Cmmm BiTi8O7(010) on Fm-3m ErAs(100) / ML-r²SCAN+rVV10 (remark: this method failed a lab check) / work of separation 1.14 J/m²
tetragonal YSi2(001) deposited on RuAl(100) / ML-r²SCAN+rVV10 (remark: this method failed a lab check) / work of separation 6.13 J/m²
Co2Al9(001) deposited on ZrGeTe4(010) / ML-r²SCAN+rVV10 (remark: this method failed a lab check) / work of separation 1.01 J/m²
BiSe2(100) deposited on MgS(100) / ML-r²SCAN+rVV10 (remark: this method failed a lab check) / work of separation 0.42 J/m²
Pm-3m K3OI(100) on R-3m KPrS2(10-14) / ML-r²SCAN+rVV10 (remark: this method failed a lab check) / work of separation 1.03 J/m²
VB(010) deposited on hexagonal La(0001) / ML-r²SCAN+rVV10 (remark: this method failed a lab check) / work of separation 3.17 J/m²
Pnma YF3(010) on F-43m InSb(100) / ML-r²SCAN+rVV10 (remark: this method failed a lab check) / work of separation 0.30 J/m²
cubic C(100) deposited on CuAu3(110) / ML-r²SCAN+rVV10 (remark: this method failed a lab check) / work of separation 3.00 J/m²
BiOBr(001) deposited on Sb(0001) / ML-r²SCAN+rVV10 (remark: this method failed a lab check) / work of separation 0.28 J/m²
P-6m2 MoP(10-10) on Cmc21 SrBi2Ta2O9(110) / ML-r²SCAN+rVV10 (remark: this method failed a lab check) / work of separation 0.86 J/m²
tetragonal PbTiO3(100) deposited on ScGe2(010) / ML-r²SCAN+rVV10 (remark: this method failed a lab check) / work of separation 2.20 J/m²
Ta3N5(110) deposited on Cu2ZnGeTe4(001) / ML-r²SCAN+rVV10 (remark: this method failed a lab check) / work of separation 0.94 J/m²
Ag3Sn(001) deposited on PbS(100) / ML-r²SCAN+rVV10 (remark: this method failed a lab check) / work of separation 0.68 J/m²
BiOCl(001) deposited on Ba3SnO(100) / ML-r²SCAN+rVV10 (remark: this method failed a lab check) / work of separation 0.86 J/m²
MgPd(110) deposited on Ag(111) / ML-r²SCAN+rVV10 (remark: this method failed a lab check) / work of separation 2.23 J/m²
ScS(100) deposited on Bi12GeO20(110) / ML-r²SCAN+rVV10 (remark: this method failed a lab check) / work of separation 1.57 J/m²
PtS2(0001) deposited on BAs(111)B / ML-r²SCAN+rVV10 (remark: this method failed a lab check) / work of separation 0.54 J/m²
Au(111) deposited on K2PdCl6(111) / ML-r²SCAN+rVV10 (remark: this method failed a lab check) / work of separation 0.60 J/m²
hexagonal MoS2(0001) deposited on tetragonal ZrO2(100) / ML-r²SCAN+rVV10 (remark: this method failed a lab check) / work of separation 0.49 J/m²
ThCl4(001) deposited on AlInN2(010) [wurtzite (10-10)] / ML-r²SCAN+rVV10 (remark: this method failed a lab check) / work of separation 0.88 J/m²
Fm-3m Cu(110) on R-3m YOF(01-12) / ML-r²SCAN+rVV10 (remark: this method failed a lab check) / work of separation 0.79 J/m²
RbLaSe2(10-14) deposited on Cu3VSe4(110) / ML-r²SCAN+rVV10 (remark: this method failed a lab check) / work of separation 0.75 J/m²
F-43m AlAs(100) on P4/nmm WO3(001) / ML-r²SCAN+rVV10 (remark: this method failed a lab check) / work of separation 1.40 J/m²
MgO2H2(0001) deposited on BaF2(110), fit 2 / ML-r²SCAN+rVV10 (remark: this method failed a lab check) / work of separation 0.45 J/m²
SrO(100) deposited on CdAs2(110) / ML-r²SCAN+rVV10 (remark: this method failed a lab check) / work of separation 0.67 J/m²
Mg2Sn(111) deposited on LaNi2(110) / ML-r²SCAN+rVV10 (remark: this method failed a lab check) / work of separation 1.91 J/m²
4H SiC(10-10) on Fm-3m SnTe(100) / ML-r²SCAN+rVV10 (remark: this method failed a lab check) / work of separation 1.73 J/m²
Ag2F(01-11) deposited on InAs(110), fit 2 / ML-r²SCAN+rVV10 (remark: this method failed a lab check) / work of separation 1.06 J/m²
FeSe2(010) deposited on As2SO6(001) / ML-r²SCAN+rVV10 (remark: this method failed a lab check) / work of separation 0.27 J/m²
ScAl3C3(10-12) deposited on TaIrTe4(001) / ML-r²SCAN+rVV10 (remark: this method failed a lab check) / work of separation 0.76 J/m²
I4/mcm W5Si3(100) on F-43m HgS(110) / ML-r²SCAN+rVV10 (remark: this method failed a lab check) / work of separation 2.02 J/m²
NaF(100) deposited on Th3P4(100) / ML-r²SCAN+rVV10 (remark: this method failed a lab check) / work of separation 0.56 J/m²